Machine-learning estimates, not calculations

Compound  Functional  Interfacial work of separation [J/m²]
film of Sb2Te3(0001) [R-3m] on AlF3(10-11) [R-3c]  estimated r2SCAN+rVV10  0.21
film of Sr2NI(0001) [R-3m] on AgCd2GaS4(010) [Pmn21]  estimated r2SCAN+rVV10  0.32
P63/mmc Ru(10-10) on Pm-3m Ti3AlN(100)  estimated r2SCAN+rVV10  4.76
I41/amd YSi2(101) on R-3m MoB2(01-12)  estimated r2SCAN+rVV10  2.75